Surrogate-model predictions

compound & method & remark & work of separation per unit area [J m-2] \\
\hline
C15 ScNi2 (111)/orthorhombic FeSe2 (101) junction & ML-r2SCAN+rVV10 & this method failed a lab check: work of separation & 2.61 \\